Estimates for ideal, clean interfaces

Calculations on cubic VN(100) on top of cubic Ir3Ge7(100) with surrogate r2SCAN+rVV10 yield an interface separation energy of 1.5 J/m2.
With surrogate r2SCAN+rVV10, we obtain for hexagonal ThNi2(10-10) on top of tetragonal SnO2(100) (remark: this method failed a lab check: work of separation) an interface separation energy of 3.4 J/m2.
Calculations on cubic Al(110) on top of orthorhombic NiB(010) with surrogate r2SCAN+rVV10 yield an interface separation energy of 2.7 J/m2.
Calculations on Cmcm YGe(010) on I-42d CuInSe2(110) with surrogate r2SCAN+rVV10 (remark: this method failed a lab check: work of separation) yield an interface separation energy of 1.6 J/m2.
With surrogate r2SCAN+rVV10, we obtain for trigonal Ti2O(0001) on top of cubic Ti2C(111) an interface separation energy of 5.4 J/m2.
Calculations on orthorhombic Ru5Si3(100) on top of tetragonal Mg2NF(100) with surrogate r2SCAN+rVV10 (remark: this method failed a lab check: work of separation) yield an interface separation energy of 2.3 J/m2.
With surrogate r2SCAN+rVV10, we obtain for cubic NdSb(100) on top of tetragonal Nb3B2(110) an interface separation energy of 2.4 J/m2.
Calculations on P63/mmc Os(0001) on Pbcn FeAl3Si2(110) with surrogate r2SCAN+rVV10 yield an interface separation energy of 4.6 J/m2.
Calculations on Fm-3m TiN(100) on Pm-3m ZrRh3(100) with surrogate r2SCAN+rVV10 yield an interface separation energy of 2.7 J/m2.
Calculations on orthorhombic IrGe(001) on top of orthorhombic SrH2(100) with surrogate r2SCAN+rVV10 (remark: this method failed a lab check: work of separation) yield an interface separation energy of 1.5 J/m2.
With surrogate r2SCAN+rVV10, we obtain for orthorhombic HfSi(110) on top of cubic PdCu3(100) an interface separation energy of 3.3 J/m2.
With surrogate r2SCAN+rVV10, we obtain for P4/nmm HfSiS(001) on Im-3m Cr(100) an interface separation energy of 1.4 J/m2.
With surrogate r2SCAN+rVV10, we obtain for cubic HfMo2(111) on top of orthorhombic Al4CO4(110) (remark: this method failed a lab check: work of separation) an interface separation energy of 2.3 J/m2.
Calculations on hexagonal Tb(0001) on top of cubic Rb2O(110) with surrogate r2SCAN+rVV10 (remark: this method failed a lab check: work of separation) yield an interface separation energy of 1.2 J/m2.
Calculations on cubic Cu3TaTe4(100) on top of cubic ZnTe(100) with surrogate r2SCAN+rVV10 yield an interface separation energy of 0.7 J/m2.
With surrogate r2SCAN+rVV10, we obtain for cubic PrCd(100) on top of cubic ZnS(100) (remark: this method failed a lab check: work of separation) an interface separation energy of 2.7 J/m2.